## Pm-3m ScAl3(100)/I-42d CuAlTe2(001) interface
ML-r2SCAN+rVV10 with HSE06 band edges results
remark: this method failed a lab check
electron barrier height: 1.53 eV

## P6_3/mmc Co(0001)/P-3m1 SnS2(0001) interface
ML-r2SCAN+rVV10 with HSE06 band edges results
remark: this method failed a lab check
electron barrier height: 0.57 eV

## P6_3/m Ti3Se4(10-10)/C2/m Zn2V2O7(111) interface
ML-r2SCAN+rVV10 with HSE06 band edges results
remark: this method failed a lab check
electron barrier height: 0.33 eV

## Pbcn W2C(101) on F-43m InSb(110)
ML-r2SCAN+rVV10 with HSE06 band edges results
remark: this method failed a lab check
electron barrier height: -0.20 eV

## Cmcm YGe(010) on I-42d AgInSe2(110)
ML-r2SCAN+rVV10 with HSE06 band edges results
remark: this method failed a lab check
electron barrier height: -0.17 eV

## Ccce AuSn4(001)/Fm-3m NaH(100) interface
ML-r2SCAN+rVV10 with HSE06 band edges results
remark: this method failed a lab check
electron barrier height: 2.67 eV

## Pnma NiGe(101) on Fd-3m C(111)
ML-r2SCAN+rVV10 with HSE06 band edges results
remark: this method failed a lab check
electron barrier height: 4.40 eV

## P6/mmm LaCu2(0001) on R-3m NaYS2(10-14)
ML-r2SCAN+rVV10 with HSE06 band edges results
remark: this method failed a lab check
electron barrier height: 0.55 eV

## Fm-3m Cu(100)/Cmc2_1 Ag2GeS3(110) interface
ML-r2SCAN+rVV10 with HSE06 band edges results
remark: this method failed a lab check
electron barrier height: 0.52 eV

## P4_2/mnm IrO2(100)/F-43m GaP(100) interface, fit 2
ML-r2SCAN+rVV10 with HSE06 band edges results
remark: this method failed a lab check
electron barrier height: 1.68 eV

## Fm-3m La(111)/Fm-3m Li3Sb(110) interface, fit 4
ML-r2SCAN+rVV10 with HSE06 band edges results
remark: this method failed a lab check
electron barrier height: 0.20 eV

## Fm-3m NiSi2(111)/P4/nmm LaSF(001) interface
ML-r2SCAN+rVV10 with HSE06 band edges results
remark: this method failed a lab check
electron barrier height: -0.17 eV

## P6/mmm AlB2(0001) on P-4m2 Ga2AsP(100) [zincblende (110)]
ML-r2SCAN+rVV10 with HSE06 band edges results
remark: this method failed a lab check
electron barrier height: 0.86 eV

## P-3m1 Sb2Te(0001) on P63/mmc CaIn2P2(0001)
ML-r2SCAN+rVV10 with HSE06 band edges results
remark: this method failed a lab check
electron barrier height: 1.06 eV

## P6/mmm LaCu2(10-11)/R3m Sb2TeSe2(0001) interface
ML-r2SCAN+rVV10 with HSE06 band edges results
remark: this method failed a lab check
electron barrier height: -0.17 eV

## P6_3/mmc PtSn(10-10)/Pn-3m SiC2N4(100) interface
ML-r2SCAN+rVV10 with HSE06 band edges results
remark: this method failed a lab check
electron barrier height: 3.46 eV

## Im-3m Ra(110)/Pm-3m Ca3BiN(110) interface
ML-r2SCAN+rVV10 with HSE06 band edges results
remark: this method failed a lab check
electron barrier height: 0.34 eV

## Fm-3m Pd(110)/P6_3/mmc InSe(0001) interface
ML-r2SCAN+rVV10 with HSE06 band edges results
remark: this method failed a lab check
electron barrier height: 0.19 eV

## Cmcm ScGe(010)/C222_1 BaNb2O6(001) interface
ML-r2SCAN+rVV10 with HSE06 band edges results
remark: this method failed a lab check
electron barrier height: 0.39 eV

## Cmcm Hf3AlN(021)/Cmcm BaCu4S3(010) interface
ML-r2SCAN+rVV10 with HSE06 band edges results
remark: this method failed a lab check
electron barrier height: -0.11 eV

## Pm-3n V3Si(100)/R-3c CaCO3(0001) interface
ML-r2SCAN+rVV10 with HSE06 band edges results
remark: this method failed a lab check
electron barrier height: 2.60 eV

## Pm-3m ThTe(100)/Fd-3m ZnGa2O4(110) interface, fit 3
ML-r2SCAN+rVV10 with HSE06 band edges results
remark: this method failed a lab check
electron barrier height: 0.23 eV

## I4/mmm TaNi2(001)/R-3 CrCl3(0001) interface
ML-r2SCAN+rVV10 with HSE06 band edges results
remark: this method failed a lab check
electron barrier height: 0.95 eV

## Fm-3m ZrN(100)/Pnma ScAlO3(100) interface
ML-r2SCAN+rVV10 with HSE06 band edges results
remark: this method failed a lab check
electron barrier height: 1.71 eV

## Fm-3m VH2(110) on Pnma LaInO3(100)
ML-r2SCAN+rVV10 with HSE06 band edges results
remark: this method failed a lab check
electron barrier height: 1.08 eV

## Immm V3B4(001)/F-43m InN(110) interface
ML-r2SCAN+rVV10 with HSE06 band edges results
remark: this method failed a lab check
electron barrier height: -0.84 eV

## I4/m Nb5Se4(110)/Fd-3m Ge(111) interface
ML-r2SCAN+rVV10 with HSE06 band edges results
remark: this method failed a lab check
electron barrier height: 0.73 eV

## Cmcm HfSi2(010) on Fm-3m MgO(100)
ML-r2SCAN+rVV10 with HSE06 band edges results
remark: this method failed a lab check
electron barrier height: 2.26 eV

## P6_3/mmc C(0001)/R-3m NaHF2(01-12) interface
ML-r2SCAN+rVV10 with HSE06 band edges results
remark: this method failed a lab check
electron barrier height: 3.98 eV

## Fm-3m TaC(100)/R-3c TeO3(10-11) interface
ML-r2SCAN+rVV10 with HSE06 band edges results
remark: this method failed a lab check
electron barrier height: -0.18 eV

## Pm-3m YPd3(100)/Fm-3m KBr(110) interface
ML-r2SCAN+rVV10 with HSE06 band edges results
remark: this method failed a lab check
electron barrier height: 1.80 eV

## P-3m1 Ag2F(10-10)/Pna2_1 MgSiAs2(010) interface
ML-r2SCAN+rVV10 with HSE06 band edges results
remark: this method failed a lab check
electron barrier height: 1.64 eV